Estimates, from a fitted model

Columns: ML-estimated Debye temperature [K]; ML-estimated enthalpy of formation [eV/atom]
GdAl4Pd2 | 380 -0.80
Zr2Cr17 | 500 0.04
LaRh2Si2 | 360 -1.06
Si2NiO5 | 670 -2.65
PdSn0.78Sb2.22 | 200 -0.34
LuPtSi | 270 -1.20
Ir0.91Se1.99O0.01 | 250 -0.40
K2Pd3F | 230 -0.87
Ni4Sb10.8Sn1.2 | 250 -0.19
monoclinic TlTa5Se8 (space group C2/m, #12) | 190 -0.83
Ni4Si | 420 -0.37
S0.5336Li6.1364Sn2 | 350 -0.54
Na2Ge2Te2O | 190 -0.83
La4Sb6Pd7 | 220 -1.03
TlVSe2 | 170 -0.68
Au0.97Dy0.03 | 170 -0.07
Ti1.01Ni2Sn1.99 | 310 -0.39
La0.6Y0.4Na0.4Te2 | 170 -1.50
Sr2CuTe0.76W0.24O6 | 400 -2.24
FeRu2Pb | 260 0.14
YbIn0.6Ga5.27 | 230 -0.32
hexagonal SrPdSb (space group P6_3/mmc, #194) | 220 -0.97
HfNbSi | 380 -0.78
Hf3PtCo2 | 270 -0.70